Estimates, from a fitted model

For each compound: ML-estimated average atomic volume [Å³ per atom]; ML-estimated thermal conductivity [W/mK]; ML-estimated hardness [GPa]
Br4H2K2OSn, 25.4 0.51 0.75
Cs3GaH6, 22.4 1.16 1.55
Si11I7ClFN3O, 27.3 1.67 2.86
SmH2BrO2, 13.36 1.55 2.23
TeSi2SeCl2O, 27.8 1.12 1.70
Ca3.15Er0.85Bi3, 31.2 1.17 1.90
Cs2Pd5, 22.9 11.8 1.89
CoH6Au2C4N6, 13.04 1.88 1.86
K3Nb9(TeO8)4, 14.85 1.57 5.2
K2VCl6, 25.9 0.76 1.10
FeCoAsO4Cl, 14.23 2.79 3.64
Ba6O22Se2V3Yb7, 16.20 1.75 6.8
CsH2I3O9, 15.49 0.78 2.07
SiAg2S3, 21.0 0.274 1.78
Eu2P0.9As0.1Br, 30.5 1.67 2.27
Sr2FeCuSeO3, 15.42 3.12 4.49
CdH8C4Cl2, 11.84 1.21 1.05
ReZnGe, 14.98 14.3 6.3
TlPtF6, 14.54 1.18 2.16
BiCl4FeTe, 28.0 0.61 1.05
CaNi2Fe(VO4)3, 12.02 3.13 7.5
KCrCoF6 [P42/mnm, No. 136], 13.67 2.19 3.45
PTbH2S2O9, 12.22 1.53 3.61
Cd2PH12C4Cl5, 14.28 1.02 0.86